Approximate values from a learned model for real and hypothetical materials (not first-principles results):

When Ni(001) on YAlO3(001) (orthorhombic perovskite structure) is calculated with ML-r2SCAN+rVV10 with HSE06 band edges, the n-SBH is 3.47 eV.
When Hf (0001) on a BeAl2O4 (101) (olivine structure) substrate is calculated with ML-r2SCAN+rVV10 with HSE06 band edges, the n-SBH is 3.73 eV.
We ran ML-r2SCAN+rVV10 with HSE06 band edges on Al (111) on a SrHfO3 (001) (orthorhombic perovskite structure) substrate and found that its n-SBH is 1.36 eV.
We ran ML-r2SCAN+rVV10 with HSE06 band edges on Be (0001) on a KCl (001) (rock salt structure) substrate and found that its n-SBH is 4.44 eV.